README: all listed values are machine-learned estimates of what the stated method would give and should not be cited as calculations or measurements. Some random noise has been added.

The relaxed interfacial work of separation obtained with ML-estimated r2SCAN+rVV10 for a layer of Au(111) on a substrate of La2O3(0001) (A-type sesquioxide structure) with F at a dose of 1.1e15 cm^-2 sandwiched between them (remark: this method failed a lab check: a work of adhesion's change between two substrates) is 0.39 J/m².
Turning to the Bi(0001)/rock salt-type MgO(001) junction incorporating 2.8 atoms/nm² of S (remark: this method failed a lab check: a work of adhesion's change between two substrates), the ML-estimated r2SCAN+rVV10 work of separation amounts to 0.3 J/m2.
The short answer is that the ML-estimated r2SCAN+rVV10 relaxed separation work (lower of the values for leaving the impurity on the film or on the substrate) for RuAl(110) in contact with VC(110) (rock salt structure) across an interface containing 8.3e14 atoms/cm² of O (remark: this method has passed no lab check, and failed one on pairs that react) is 2.5 J/m2.
What does ML-estimated r2SCAN+rVV10 give for the relaxed film-substrate work of separation of the Ag(001)/Mo2N(001) (anti-anatase structure) interface after the addition of O at an areal density of 9.7 nm^-2 (remark: this method has passed no lab check, and failed one on pairs that react)? 1.34 J/m2.
The value we adopt for the ML-estimated r2SCAN+rVV10 relaxed work of separation (cost per unit area of detaching the film, with the impurity on the more favourable face) of a film of W(110) on Mo-ended Mo2B(001) (CuAl2 structure) with C at 0.67 monolayer coverage at the interface (remark: this method has passed no lab check, and failed one on pairs that react) is 5.8 J/m².
The predicted relaxed separation energy per unit area for a film of Sb(0001) on PdCoO2(01-12) (delafossite structure) with 1.3e15 C atoms per square centimetre at the interface (remark: this method has passed no lab check, and failed one on pairs that react), using ML-estimated r2SCAN+rVV10, is 0.4 J/m2.
Applied to an overlayer of Cd(0001) on CoSi(110) (FeSi structure) with N impurities at 4.9e14 cm⁻² at the buried interface (remark: this method has passed no lab check, and failed one on pairs that react), ML-estimated r2SCAN+rVV10 gives the work of separation (relaxed, with the impurity staying on whichever surface gives the lower energy) as about 1.2 J/m2.
The ML-estimated r2SCAN+rVV10 prediction for the relaxed film-substrate work of separation of Sr-ended cubic perovskite-type SrVO3(001) coated with In(101), with 0.25 ML of Si at the boundary (remark: this method has passed no lab check, and failed one on pairs that react) is about 0.9 J/m².
For the Ir(111)/MoB2(01-12) (rhombohedral MoB2 structure) junction incorporating an amount of C equivalent to 0.57 ML (remark: not checked against measurements), the work of separation (relaxed, with the impurity staying on whichever surface gives the lower energy) expected from ML-estimated r2SCAN is 3.6 J/m2.
In this work, the work of separation (relaxed, with the impurity staying on whichever surface gives the lower energy) for an overlayer of Cu(111) on orthorhombic perovskite-type NaTaO3(010) with F at a coverage of 3/4 ML at the buried interface (remark: not checked against measurements) at the ML-estimated r2SCAN level is about 0.59 J/m2.
The predicted separation energy per unit area (after relaxation, impurity kept on the side that minimizes the energy) for an overlayer of Sr(001) on LaScO3(100) (orthorhombic perovskite structure) with an amount of Cl equivalent to 0.88 ML at the buried interface (remark: this method failed a lab check: a work of adhesion's change between two substrates), using ML-estimated r2SCAN+rVV10, is 0.91 J/m2.
At the ML-estimated r2SCAN level, the work of separation after relaxation for Y(0001) on rock salt-type MgO(001) with 6.8 S atoms per square nanometre trapped beneath the film (remark: not checked against measurements) is 0.4 J/m2.
Result for the interface between Al(111) and MgB-ended MgB2(10-14) (aluminium diboride structure) containing F at a coverage of 1/2 ML (remark: this method has passed no lab check, and failed one on pairs that react), ML-estimated r2SCAN+rVV10 level, relaxed separation work: about 0.8 J/m2.
The ML-estimated r2SCAN prediction for the separation energy per unit area (after relaxation, impurity kept on the side that minimizes the energy) of the Os(0001)/wurtzite-type BeO(11-20) junction incorporating 0.75 ML of H (remark: not checked against measurements) is 0.17 J/m².
If you need the work of adhesion (energy per area to part the interface into relaxed surfaces, leaving the impurity where the energy is lower) for CuAu(101) deposited over N at 1/4 monolayer coverage on anti-CdI2-type Ta2C(01-11) (remark: this method has passed no lab check, and failed one on pairs that react), ML-estimated r2SCAN+rVV10 gives about 2.0 J/m2.
We report the ML-estimated r2SCAN relaxed interfacial work of separation for the Ce(111)/ZrC(001) (rock salt structure) stack with a sheet density of 7.2e14 Ti atoms per cm² between the layers (remark: not checked against measurements) as about 2.6 J/m2.
Going by ML-estimated r2SCAN+rVV10, the interfacial work of separation (both surfaces relaxed, impurity retained by the one that binds it more strongly) for RuAl(110) on ScB2(10-11) (aluminium diboride structure) with S at an areal density of 11.9 nm^-2 trapped beneath the film (remark: this method has passed no lab check, and failed one on pairs that react) should be 2.16 J/m2.
